Estimates for ideal, clean interfaces

formula  method  remark  work of separation per unit area [J m⁻²]
tetragonal WSi2(110)/monoclinic Gd3BiO3(001) interface  surrogate r2SCAN+rVV10  this method failed a lab check: work of separation  1.6
L12 VRh3(100)/hexagonal TiB2(10-12) interface  surrogate r2SCAN+rVV10  -  5.1
L12 ThRh3(110)/tetragonal CuInSe2(110) interface  surrogate r2SCAN+rVV10  this method failed a lab check: work of separation  2.7
cubic Fe(100)/cubic CdS(110) interface  surrogate r2SCAN+rVV10  this method failed a lab check: work of separation  1.5